Compound; Theory; Work per unit area to rigidly separate the interface [J m⁻²]
PbI2 monolayer supported on Os (0001); ML-r²SCAN+rVV10; 0.61
HfS2 monolayer supported on Ti2CCl2; ML-r²SCAN+rVV10; 0.24
BiOBr monolayer supported on Ga (010); ML-r²SCAN+rVV10; 0.23
monolayer GaSe on W(100); ML-r²SCAN+rVV10; 4.58
monolayer WS2 on Os(10-10); ML-r²SCAN+rVV10; 1.58
PdSe2 monolayer supported on WSi2 (110); ML-r²SCAN+rVV10; 2.38
monolayer WSi2N4 on Pd(110); ML-r²SCAN+rVV10; 0.77
WSi2N4 monolayer supported on TiS2; ML-r²SCAN+rVV10; 0.30
SnS monolayer supported on Ti3C2Cl2; ML-r²SCAN+rVV10; 0.25
PdSe2 monolayer supported on Sn (101); ML-r²SCAN+rVV10; 0.57
Sb2Te3 monolayer supported on Td-WTe2; ML-r²SCAN+rVV10; 0.26
monolayer PdSe2 on Cu(111); ML-r²SCAN+rVV10; 1.87
BiOBr monolayer supported on Ru (10-11); ML-r²SCAN+rVV10; 0.65
ZrS3 monolayer supported on Pb (111); ML-r²SCAN+rVV10; 0.42
monolayer WSi2N4 on 1T-TaS2; ML-r²SCAN+rVV10; 0.32
WSi2N4 monolayer supported on VSe2; ML-r²SCAN+rVV10; 0.31
arsenene monolayer supported on Cu3Au (111); ML-r²SCAN+rVV10; 1.07
monolayer BiOI on Rh(110); ML-r²SCAN+rVV10; 1.05
monolayer WSi2N4 on CoSi2(111); ML-r²SCAN+rVV10; 0.34
HfS2 monolayer supported on MoSi2 (110); ML-r²SCAN+rVV10; 0.76
PdSe2 monolayer supported on Cu (100); ML-r²SCAN+rVV10; 2.01
α-In2Se3 monolayer (tetrahedral In down) supported on WSi2 (110); ML-r²SCAN+rVV10; 1.67
α-In2Se3 monolayer (octahedral In down) supported on Ni (100); ML-r²SCAN+rVV10; 4.27
monolayer GeSe on NiSi2(110); ML-r²SCAN+rVV10; 0.72
monolayer SnSe2 on Al(111); ML-r²SCAN+rVV10; 4.88
WSe2 monolayer supported on Re (0001); ML-r²SCAN+rVV10; 1.17
PtS2 monolayer supported on IrTe2; ML-r²SCAN+rVV10; 0.33
WSi2N4 monolayer supported on Nb (110); ML-r²SCAN+rVV10; 0.46
WSSe monolayer (S side down) supported on Mo (100); ML-r²SCAN+rVV10; 1.97
BiOBr monolayer supported on RuO2 (110); ML-r²SCAN+rVV10; 0.40
monolayer α-In2Se3 (tetrahedral In down) on TiTe2; ML-r²SCAN+rVV10; 0.24
PtS2 monolayer supported on TaC (100); ML-r²SCAN+rVV10; 1.27